Machine-learning estimates, not calculations

Within ML-predicted DFT-HSE06, a scandium-for-hafnium substitution adjacent to a lithium interstitial defect (Sc$_{\mathrm{Hf}}$–Li$_{\mathrm{i}}$) in o-HfO$_{2}$ [No. 29] is found to have a binding energy (positive if they attract) (between neutral defects) of 5.35 eV.
A cadmium-for-aluminum substitution adjacent to a sodium-for-aluminum substitution (Cd$_{\mathrm{Al}}$–Na$_{\mathrm{Al}}$) in theta-Al$_{2}$O$_{3}$ was studied in ML-estimated DFT-HSE06, where its binding energy (positive if they attract) (Cd_Al(-1) + Na_Al(-1) → Cd_Al–Na_Al(-2)) equals -0.11 eV.